The numbers that follow are not calculations or measurements: all are machine-learned estimates of what the specified method would give. Some random noise has been added.

For reference, the ML-r2SCAN segregation energy per atom (most stable interface position minus a position inside the semiconductor) for the amorphous ZrO1.71N0.19/SiGe3(001) heterointerface hosting one Ni atom in an interstitial position (remark: an idealized interface; a learned potential made the glass) is about -1.00 eV.
ML-r2SCAN+rVV10 relaxed separation work for the Co(0001)/Y2SiO5(-111) (X2 oxyorthosilicate structure) interface with Cl at 11.9 atoms per nm² (remark: this method failed a lab check: a work of adhesion's change between two substrates): 0.62 J/m².
Checked the ML-HSE06 neutral-pair binding energy for Bi occupying one Ge site as a nearest neighbour of Bi occupying one Ge site in SiGe (F-43m) and got 0.4 eV.
Estimated relaxed separation energy per unit area for Cu(111)/CaO(001) (rock salt structure) with B impurities at 7.5e14 cm⁻² between film and substrate (remark: not checked against measurements) (ML-r2SCAN): 1.85 J/m².
We consider Ge (Fd-3m) containing the W_i defect attached to a cluster of four S substituted next to a vacancy, for which the ML-HSE06 interstitial trapping energy (energy before capture minus energy after, neutral charge states throughout) is 2.4 eV.
Result for a film of Ir(111) on ZrO2(-111) (baddeleyite structure) with 2.3e14 Mn atoms per square centimetre at the interface (remark: this method failed a lab check: a work of adhesion's change between two substrates), ML-r2SCAN+rVV10 level, impurity-modified work of separation: 1.7 J/m2.
For the dopant segregation energy (positive if the dopant prefers the semiconductor interior to every interface site) of one Au atom in an interstitial position at the junction of amorphous Zn0.7Zr0.3O1.3 and Si(001) (remark: an idealized interface; a learned potential made the glass), ML-r2SCAN yields -1.9 eV.
For the W interstitial and an interstitial H atom in adjacent positions in the wurtzite BeO lattice, the ML-HSE06 pair binding energy (energy of the isolated neutral defects minus that of the neutral pair) is about 1.2 eV.
When one F atom in place of a host Te atom next to an extra Pt atom between lattice sites in zinc-blende ZnTe (remark: all defects neutral) is treated with ML-HSE06, the defect-pair binding energy is 0.8 eV.
For the Bi(0001)/MnP-type PtSi(111) boundary decorated with Al at a dose of 9.8e14 cm^-2 (remark: this method has passed no lab check, and failed one on pairs that react), we find the ML-r2SCAN+rVV10 work of adhesion (energy per area to part the interface into relaxed surfaces, leaving the impurity where the energy is lower) to be 1.1 J/m².
For a system consisting of an interstitial Cl atom added to a vacancy whose nearest neighbours include one Al in germanium, the ML-HSE06 trapping energy (energy released when the neutral cluster binds one more neutral interstitial) is 2.8 eV.
Question: For the nearest-neighbour pair of the Mo interstitial and substitutional Ba in Si, what is the pair stabilization energy (energy saved by combining two neutral defects into a neutral complex) in ML-HSE06? Answer: 2.8 eV.
The ML-HSE06 number for the defect-pair binding energy of Ge containing an extra W atom between lattice sites and Sr on the Ge sublattice as nearest neighbours (remark: all defects neutral) is 2.2 eV.
Here the attachment energy (one extra neutral interstitial joining a neutral cluster, positive if bound) for the Bi4V complex in Ge after capturing the Mo_i defect is given by ML-HSE06 as 0.5 eV.
